Learned estimates of DFT results (not calculations):

Crystal; Space group; Method; Result
BiGaPd2Zr2; I-42d, tetragonal; ML-r2SCAN; elastic modulus c13 94 GPa
ScSbSe3; P21/m, monoclinic; ML-r2SCAN shifted to the HSE06 gap; refractive index nc at 589 nm 3.6
Zn3P2(101)/ZrSe2(0001) heterostructure; -; ML-r2SCAN+rVV10 with HSE06 band edges; Ec(Zn3P2) - Ec(ZrSe2) 0.8 eV
H19RuC15O5; P1, triclinic; ML-r2SCAN; predicted derivative of the smallest direct gap with respect to ln V -0.1 eV